1. non-crystalline germanium yttrium oxynitride (Ge0.85Y0.15O1.353N0.382): ML-DFT-r2SCAN (remark: a learned potential made the glass) formation energy per atom (ΔE_f) -1.93 eV per atom
2. non-crystalline S0.35As0.29Ge0.2Ga0.16: ML-r2SCAN+D3 (remark: a learned potential made the glass) formation energy per atom (ΔE_f) -0.23 eV per atom